Q: What does ML-DFT-r2SCAN give for Rb₄Ho₂B₂O₉ (Ibam, No. 72)?
A: The E_form is -2.55 eV per atom.

Q: What does ML-r²SCAN+rVV10 with HSE06 band edges give for K₂S(111) [Fm3̄m] grown on Cu₃TaSe₄(100) [P4̄3m]?
A: The ΔE_v (K₂S relative to Cu₃TaSe₄) is 0.32 eV.